Task: estimate the ML-r²SCAN result for BaYAuSeS2 [Cmcm].
Answer: ε(0) 17

Q: What does ML-r²SCANh give for Li11TiAs5 [Cm]?
A: The ε(0) is 14.

Task: estimate the ML-r²SCAN+U result for SrTeO4 [I41/a].
Answer: ε(0) 9

Task: estimate the ML-r²SCAN result for trigonal RbRuIO₆ [P312].
Answer: ε(0) 9

Task: estimate the ML-r²SCAN and HSE06 result for hexagonal Dy₃FeGaSe₇ (dysprosium iron gallium selenide) [P6₃].
Answer: ε(0) 18

Q: What does ML-r²SCAN give for BiIn2S4 [P4/nnc]?
A: The ε(0) is 16.

Task: estimate the ML-r²SCAN+U+rVV10 and HSE06 result for rhombohedral manganese diiodide [R3̄m].
Answer: ε(0) 8

Task: estimate the ML-r²SCAN+U, with HSE06's ε∞ result for rhombohedral MnIn₃O₆ (manganese indium oxide) [R3̄].
Answer: ε(0) 12

Q: What does ML-r²SCAN and r²SCAN+rVV10 give for monoclinic Rb₃LiAg₂Br₆ (rubidium lithium silver bromide) [Pc]?
A: The ε(0) is 7.

Task: estimate the ML-r²SCANh result for monoclinic AlAgAsPS₆ [C2].
Answer: ε(0) 10

Task: estimate the ML-r²SCAN result for monoclinic CaTi₂O₅ (calcium titanium oxide) [C2/c].
Answer: ε(0) 46

Q: What does ML-PBEsol+U give for triclinic Bi₆OsO₁₂ (bismuth osmium oxide) [P1̄]?
A: The ε(0) is 48.

Task: estimate the ML-HSE06+D3 result for tetragonal AgIn₂AsSe₂ [I4̄m2].
Answer: ε(0) 12

Q: What does ML-r²SCANh give for trigonal Mg₂VSn₂As₃O₁₆ [P3̄m1]?
A: The ε(0) is 15.

Q: What does ML-r²SCAN+rVV10 give for NaAc5S8 [I-4]?
A: The ε(0) is 19.

Task: estimate the ML-r²SCAN and HSE06 result for monoclinic SiAsP₂RuO₁₁ [P2₁/c].
Answer: ε(0) 6.0